AlInTe$_3$ in P$\bar{1}$ | ML-PBE0 | electronic dielectric constant 7.07
amorphous Al45Cu29Mg16Nb10 oxide | ML-r2SCAN+rVV10 (remark: a learned potential made the glass) | ΔE$_{form}$ -2.67 eV atom⁻¹
GeRu$_4$V$_3$ in Pmmm | ML-r2SCAN | estimated E$_g$ 0.00 eV
BSe$_3$Tl$_3$ in P2$_1$/m, Ir$_{\mathrm{B}}$ center, in the growth environment that most promotes this defect | ML-r2SCAN+rVV10 with HSE06 band edges (remark: further charges may be stable) | formation energy with the Fermi level at midgap 1.71 eV
Tm2NiSi in P21/m | ML-r2SCAN | shear modulus 45.9 GPa
Ga$_{0.25}$In$_{0.75}$As/Cd$_{0.125}$Mg$_{0.875}$S$_{0.4375}$Te$_{0.5625}$ heterostructure on Hg$_{0.3125}$Mg$_{0.6875}$Se(001) | ML-HSE06+SOC (remark: this method failed a lab check) | electron barrier from In$_{0.75}$Ga$_{0.25}$As into Cd$_{0.125}$Mg$_{0.875}$S$_{0.4375}$Te$_{0.5625}$ 1.34 eV
Ca$_5$Ge$_4$La$_2$N$_{10}$ in C2/m | ML-r2SCAN | electronic dielectric constant 5.82
K(110) deposited on Y$_2$SiO$_5$($\bar{1}$11) | ML-r2SCAN+rVV10 (remark: this method failed a lab check) | ideal work of separation 0.55 J m-2